Properties predicted by machine learning for materials that may not exist

Calculations on Cr3 Ir3 O19 Tl3 Zr3 in P312 with ML-HSE06 hybrid DFT yield a predicted band gap of 0.69 eV.
With ML-HSE06 hybrid DFT, we obtain for Bi3 Pt1 Sr3 in C2/m a predicted band gap of 0.00 eV.
Calculations on Bi1 Nb2 S3 Se6 V1 in P2_1/m with ML-GW (G0W0 from r²SCAN) yield a predicted band gap of 0.53 eV.
With ML-HSE06 hybrid DFT, we obtain for Ba1 Hf2 O12 Sr1 W2 in P-1 a predicted band gap of 4.85 eV.
With ML-HSE06 hybrid DFT, we obtain for MnH14W4C12N8 in P2_1/c a predicted band gap of 2.40 eV.
Calculations on Zr3TiN4O18 in C2/m with ML-HSE06 hybrid DFT yield a predicted band gap of 4.42 eV.
With ML-DD-r²SCANH with spin-orbit coupling, we obtain for As3 B1 Cs4 O12 Sr4 in R3 a predicted band gap of 6.54 eV.
With ML-HSE06 hybrid DFT, we obtain for Ba1 Cu1 Ga2 La4 O11 in P2_1/c a predicted band gap of 3.65 eV.
Calculations on K1 S3 Sb1 in Pm-3m with ML-HSE06 hybrid DFT yield a predicted band gap of 0.00 eV.
With ML-HSE06 hybrid DFT, we obtain for Cs24 O28 Sn7 W1 in P1 a predicted band gap of 1.60 eV.
Calculations on As4 Co5 Ge2 Mo5 Si2 in Cmmm with ML-HSE06 hybrid DFT yield a predicted band gap of 0.00 eV.
Calculations on Ca1 Mg2 O6 W1 in I4/m with ML-HSE06 hybrid DFT yield a predicted band gap of 4.51 eV.
Calculations on P2 Pd1 Zn3 in P1 with ML-HSE06 hybrid DFT yield a predicted band gap of 0.07 eV.
Calculations on Cu2 O4 Sc1 in I4_1/a with ML-HSE06 hybrid DFT yield a predicted band gap of 1.74 eV.
Calculations on Ca8 Ge4 S1 Sb2 Te10 in P1 with ML-HSE06 hybrid DFT yield a predicted band gap of 1.06 eV.
Calculations on Au2 Dy2 O9 Rb4 Ta2 in P-1 with ML-HSE06 hybrid DFT (remark: 4f levels left out) yield a predicted band gap of 2.32 eV.
Calculations on Mo1 O7 Sr3 Ti1 in P-6m2 with ML-HSE06 hybrid DFT yield a predicted band gap of 0.74 eV.
Calculations on Ca1 Cl4 Se1 in I4 with ML-G0W0 with spin-orbit coupling yield a predicted band gap of 4.49 eV.
Calculations on CuBiSiSe4 in I-4 with an ML model of an optimally tuned hybrid with spin-orbit coupling yield a predicted band gap of 1.49 eV.
With ML-HSE06 hybrid DFT, we obtain for Ni1 O2 Pd2 in Ibam a predicted band gap of 0.00 eV.
With ML-HSE06 hybrid DFT, we obtain for Bi2 Pd1 Sr1 Te1 in P2_1/m a predicted band gap of 0.00 eV.
Calculations on In1 Mg6 Na1 S8 in P2_1 with ML-HSE06 hybrid DFT yield a predicted band gap of 3.77 eV.
Calculations on CaSnCl6 in P42/mcm with ML-HSE06 hybrid DFT yield a predicted band gap of 3.88 eV.
Calculations on Ce1 Np1 P4 Sr2 in P2/m with ML-HSE06 hybrid DFT yield a predicted band gap of 0.74 eV.
With ML-HSE06 hybrid DFT, we obtain for Al4 In2 Se8 Te4 Zn3 in I-42m a predicted band gap of 2.21 eV.
With ML-HSE06 hybrid DFT, we obtain for Br12 Cd1 Mg3 Rb1 Y1 in P-1 a predicted band gap of 4.58 eV.
With ML-HSE06 hybrid DFT, we obtain for CsCdGaF6 in Imma a predicted band gap of 6.09 eV.
Calculations on Cr1 O5 Te2 in P4_2/nbc with ML-HSE06 hybrid DFT yield a predicted band gap of 2.67 eV.
With ML-HSE06 hybrid DFT, we obtain for Br5 Cs2 Sc1 in I4mm a predicted band gap of 4.44 eV.
Calculations on Ca2 Cr1 Mn1 O8 Rb2 in R-3c with ML-HSE06 hybrid DFT yield a predicted band gap of 3.19 eV.
Calculations on Lu3AsSeS in Imm2 with ML-HSE06 hybrid DFT yield a predicted band gap of 0.00 eV.
With ML-HSE06 hybrid DFT, we obtain for Ba1 Ca1 Li2 P2 in P-3m1 a predicted band gap of 1.40 eV.